Estimates from a network trained on simulations for materials that may not exist

| compound | space group | system | theory | remark | result |
|---|---|---|---|---|---|
| Ba3GaO5 | Pnma | for T = 300 K | ML-DFT (r2SCAN) | - | lattice thermal conductivity κ_l in the absence of isotopic disorder 1.1 W/(m·K) |
| NSc3 | Pmma | - | ML-DFT (r2SCAN) | - | enthalpy of formation -1.0 eV atom⁻¹ |
| beta1-F6K2Th | - | - | ML-DFT (r2SCAN) | - | electron band mass 6 m₀ |
| MoSi2 on InP(110) | - | - | ML-DFT (r2SCAN) | - | areal energy density of the interface 1.8 J/m² |
| Ge3K8Pb21 | Pm-3m | - | ML-r²SCAN+rVV10 | - | predicted band gap E_g 0.0 eV |
| F6ITi | R-3 | - | ML-r²SCAN+U | without LO-TO splitting | highest-frequency Γ mode without LO–TO splitting 605 cm⁻¹ |
| Hf5BSe4 | I4/m | - | ML-DFT-PBEsol | - | rigidity modulus 68 GPa |
| Pt6TbZr | P4/mmm | - | ML-DFT (r2SCAN) | - | enthalpy of formation -1.1 eV atom⁻¹ |
| Rb2TlZnS4 | Pmn21 | - | ML-DFT (r2SCAN) | - | B_0 23 GPa |
| Sc3RuC4/c-BN(110) stack | - | - | ML-DFT (r2SCAN) | - | areal energy density of the interface 2.4 J/m² |
| Sr2InZn3 | Cm | - | ML-DFT (r2SCAN) | - | resistivity ρ at 300 K 39 μΩ cm |
| P4/nmm InBi(001)/P-3m1 SrZn2As2(0001) | - | - | ML-r²SCAN+rVV10 with HSE06 band edges | this method failed a lab check | n-SBH 1.0 eV |